Values estimated by a neural network for materials that may not exist:

formula, symmetry, case, functional, remark, trap level E_t − E_v (0/1−) [eV]
SrGa2As2, P2/m, N on As's site, ML-HSE06, further charges may be stable, 0.84
NaLaGa4S8, Fddd, S vacancy, ML-DD-RSH-CAM, further charges may be stable, 3.37